Formula	Space group	Theory	Remark	Result
Fm-3m LaSb(100) on R-3m CaZrN2(10-14)	-	ML-r²SCAN+rVV10	this method failed a lab check	work of separation 0.74 J m-2
LuIr₂Si₂(116)	I4/mmm	ML-r2SCAN	-	vacuum work function 4.33 eV
BiTlO₃	R3c	ML-HSE06, on the structure from r²SCAN+U+rVV10	-	high-frequency dielectric constant ε∞ 5.99
amorphous Si52Ta32B16 oxide	-	ML-r²SCAN+rVV10	a learned potential made the glass	Young's modulus E 63 GPa
Hg₇Cd₄PtTe₈Se₄	P1	ML-HSE06	-	predicted bandgap 0.25 eV
CuZn₃Ni₃₆O₄₀	P1̄	ML-r²SCAN0	-	high-frequency dielectric constant ε∞ 4.69
V₂GaC(0001)	R3̄m	ML-r2SCAN	-	surface energy γ 2.37 J m-2
amorphous Si₀.₈₉As₀.₁₁	-	ML-r2SCAN	a learned potential made the glass	DC dielectric constant 14.0